Machine-learning estimates, not calculations

estimated r2SCAN run on ZrO2 (space group P42/nmc), vacancy-mediated Ta diffusion, tetragonal, on Zr's site, paired with a vacancy of Zr, charge -3 finished: migration enthalpy = 3.44 eV